These calculated values have been blurred a little, so none is exact

compound; space group; case; functional; remark; result
m-ZrO2; -; carbon-on-oxygen substitution neighboring hydrogen at an interstitial site (C_{O}–H_{i}); approximate HSE; "C_O–H_i(+7) may not be converged; C_O–H_i(+5) may not be converged"; transition level ε(+7/+5) measured from the VBM 1.76 eV
GaN; P63mc; Ca migration by the vacancy mechanism, wurtzite, on Ga's site, paired with a vacancy of Ga, charge -4; approximate r²SCAN; The guest and the vacancy have formal charges of one sign, so they may repel, and be kept together only by the definition; migration barrier in the (0 0 1) plane 2.32 eV
diamond cubic Si; -; gold substitutional neighboring an antimony substitutional (Au_{Si}–Sb_{Si}); approximate HSE; at or just beyond a band edge in HSE06; transition level ε(−1/−2) measured from the VBM 1.06 eV
monoclinic HfO2; -; La_{i} migration, triply positive; approximate r²SCAN; In r2SCAN a form with the displaced host atom further from the guest, or the host further rearranged, lies up to 0.1 eV below the lowest compact form; migration barrier E_m in the [1 1 0] direction 2.62 eV
bixbyite In2O3; -; indium–oxygen divacancy (V_{In}–V_{O}); approximate HSE; "the host may rearrange around v_In–v_O(+3); the host may rearrange around v_In(+1)"; binding energy E_b for (V_{In}-V_{O})^{+3} formed from V_{In}^{+1} + V_{O}^{+2} (isolated defects minus complex) 0.54 eV
w-AlN; -; lithium-on-aluminum substitution neighboring hydrogen at an interstitial site (Li_{Al}–H_{i}); approximate HSE; -; transition level ε(+1/0) measured from the VBM 0.47 eV
corundum (Al2O3); -; hafnium-on-aluminum substitution neighboring a nitrogen-on-oxygen substitution (Hf_{Al}–N_{O}); approximate HSE; -; binding energy E_b for (Hf_{Al}-N_{O})^{+1} formed from Hf_{Al}^{+1} + N_{O}^{0} (isolated defects minus complex) -0.25 eV
monoclinic ordered Hf0.5Zr0.5O2; Pc; aluminum-on-zirconium substitution neighboring a tungsten-on-hafnium substitution (Al_{Zr}–W_{Hf}), long-range-ordered alloy; approximate HSE; -; binding energy E_b for (Al_{Zr}-W_{Hf})^{+1} formed from Al_{Zr}^{-1} + W_{Hf}^{+2} (isolated defects minus complex) 0.94 eV
4H-SiC; -; aluminum-on-silicon substitution neighboring a magnesium-on-silicon substitution (Al_{Si}–Mg_{Si}); approximate HSE; -; transition level ε(−1/−2) measured from the VBM 1.21 eV
anatase TiO2; -; fluorine-on-oxygen substitution neighboring a magnesium-on-titanium substitution (F_{O}–Mg_{Ti}); approximate HSE; the host may rearrange around F_O–Mg_Ti(+1); transition level ε(+1/−1) measured down from the CBM 3 eV
α-quartz GeO2; P3121; Si on Ge's site next to Y on Ge's site; approximate HSE; "Si_Ge–Y_Ge can rearrange into a lower defect; Y_Ge can rearrange into a lower defect"; binding energy E_b for neutral defects (isolated defects minus complex) 0.18 eV
monoclinic ZnGaInO4; P2/m; nitrogen-on-oxygen substitution neighboring the oxygen vacancy (N_{O}–V_{O}), long-range-ordered alloy; approximate HSE; "N_O–v_O(+6) may not be converged; the host may rearrange around N_O–v_O(+4); N_O–v_O(+4) may not be converged"; transition level ε(+6/+4) measured from the VBM 0.44 eV
zincblende BN; -; In_{i} migration, triply positive; approximate r²SCAN; In r2SCAN a form with the displaced host atom further from the guest, or the host further rearranged, lies up to 0.3 eV below the lowest compact form; migration barrier for 3D diffusion 4.62 eV
cubic Sc2O3; Ia-3; magnesium-on-scandium substitution neighboring the scandium vacancy (Mg_{Sc}–V_{Sc}); approximate HSE; "Mg_Sc–v_Sc(+1) can rearrange into a lower defect; the host may rearrange around Mg_Sc–v_Sc(+1); the host may rearrange around v_Sc(+1)"; binding energy E_b for (Mg_{Sc}-V_{Sc})^{+1} formed from Mg_{Sc}^{0} + V_{Sc}^{+1} (isolated defects minus complex) 1.01 eV
antiferrodistortive TiSrO3; -; magnesium-on-titanium substitution neighboring a scandium-on-titanium substitution (Mg_{Ti}–Sc_{Ti}); approximate HSE; "sensitive to the host's soft mode; the perfect host can distort, which the reference lacks; Mg_Ti–Sc_Ti(0) has rearranged away from the named sites; the host may rearrange around Mg_Ti–Sc_Ti(0); the host may rearrange around Mg_Ti(0)"; binding energy E_b for neutral defects (isolated defects minus complex) -0.36 eV
2H-MoS2; -; niobium-on-molybdenum substitution neighboring an oxygen-on-sulfur substitution (Nb_{Mo}–O_{S}); approximate HSE; -; binding energy E_b for neutral defects (isolated defects minus complex) 0.92 eV
bixbyite Y2O3; -; aluminum-on-yttrium substitution neighboring a silicon-on-yttrium substitution (Al_{Y}–Si_{Y}); approximate HSE; some electrons of Al_Y–Si_Y(-2) may be the host's own; transition level ε(−1/−2) measured from the VBM 5.65 eV
2H-WSe2; P6_3/mmc; nitrogen-on-selenium substitution neighboring a niobium-on-tungsten substitution (N_{Se}–Nb_{W}); approximate HSE; -; binding energy E_b for (N_{Se}-Nb_{W})^{-1} formed from N_{Se}^{0} + Nb_{W}^{-1} (isolated defects minus complex) -0.23 eV
zincblende Si0.5Ge0.5; -; germanium vacancy neighboring oxygen at an interstitial site (V_{Ge}–O_{i}), long-range-ordered alloy; approximate HSE; "v_Ge–O_i(-2) can rearrange into a lower defect; the host may rearrange around v_Ge–O_i(-2); v_Ge–O_i can rearrange into a lower defect; v_Ge(-3) can rearrange into a lower defect"; binding energy E_b for Fermi level at the conduction band minimum (isolated defects minus complex) 2.68 eV
sinoite (Si2N2O); -; nitrogen vacancy neighboring hydrogen at an interstitial site (V_{N}–H_{i}); approximate HSE; "v_N–H_i(0) can rearrange into a lower defect; v_N–H_i can rearrange into a lower defect; v_N(0) can rearrange into a lower defect; v_N can rearrange into a lower defect"; binding energy E_b for neutral defects (isolated defects minus complex) 3.71 eV
zincblende GaAs; F-43m; magnesium-on-gallium substitution neighboring a silicon-on-arsenic substitution (Mg_{Ga}–Si_{As}); approximate HSE; -; binding energy E_b for Fermi level at the valence band maximum (isolated defects minus complex) 0.38 eV
α-quartz SiO2; P3221; Al on Si's site next to Zr on Si's site; approximate HSE; the host may rearrange around Al_Si–Zr_Si(+1); transition level ε(+1/0) measured down from the CBM 7.89 eV